rhombohedral La3MnIr8 (space group R3m) by ML-DFT (r2SCAN) -> maximum plasma energy ħω_p 2.67 eV
monoclinic DyYGaSi3Ru2 (space group P21/m) by ML-DFT (r2SCAN) -> maximum plasma energy ħω_p 3.67 eV